Rough figures, taken from calculations and perturbed at random

monoclinic HfO2, Sr substituting for Hf and the Sc_Hf substitutional defect on neighbouring sites | approximate HSE06 (remark: the host may rearrange around Sc_Hf–Sr_Hf(-1); the host may rearrange around Sr_Hf(0)) | binding energy (positive if they attract) (Sc_Hf(-1) + Sr_Hf(0) → Sc_Hf–Sr_Hf(-1)) 0.24 eV
α-Al2O3, C substituting for O in the first coordination shell of Ge at a site normally held by Al | approximate HSE06 (remark: C_O–Ge_Al(+7) can rearrange into a lower defect; C_O–Ge_Al(+7) is lower with its parts further apart; C_O–Ge_Al(+7) may not be converged; the host may rearrange around C_O–Ge_Al(+7); C_O(+6) may not be converged) | binding energy of the pair in charge state +7 -2.88 eV
bixbyite In2O3, Ga_In-V_O pair | approximate HSE06 | binding energy when E_F lies at the conduction band's bottom 0.56 eV
diamond cubic Si in Fd-3m, B on the Si site next to substitutional B on the Si sublattice | approximate HSE06 | pair binding energy (B_Si(-1) + B_Si(-1) + 2 h⁺ → B_Si–B_Si(0)) -0.51 eV